Surrogate-model predictions for materials that may not exist (not calculations).

W3La on top of a-HfO2 | ML-r²SCAN (remark: a learned potential made the glass; this method failed a lab check) | effective workfunction Φ_eff: 3.34 eV
NaCuTe (space group Pnma), (201) face | ML-r²SCAN | specific surface energy: 0.29 J/m²
Sr2Au4ZnSi3 (space group P-62m), v_{Au}[0] defect, gold-rich environment | ML-r²SCAN | formation energy: 1.11 eV
TiAl(101)/baddeleyite-structured HfO2(−111) stack | ML-r2SCAN+rVV10 (remark: this method failed a lab check) | ideal work of separation: 1.67 J/m²
Cs2NaScF6 (space group Fm-3m), Ca_{Na} defect | ML-r2SCAN with HSE06 band edges (remark: further charges may be stable) | (−/0) CTL above the VBM: 8.62 eV
amorphous (SiO2)0.592(Ta2O5)0.246(Sc2O3)0.162 | ML-r²SCAN (remark: a learned potential made the glass) | estimated E_gap (incl. tail states): 3.95 eV
ScZn2In2Ga3 (space group P-1), (01-2) face | ML-r²SCAN | E_vac − EF: 4.11 eV
MnHf (space group Pnma), Hf_Mn–Mn_Hf double antisite, charge: 0 | ML-r²SCAN | energy cost of swapping two nearby atoms: 1.31 eV